A fitted model's guesses for possibly hypothetical materials (not calculations)

[ML-r2SCAN meta-GGA] rhombohedral InSm2Te (R-3m, No. 166): incompressibility = 56 GPa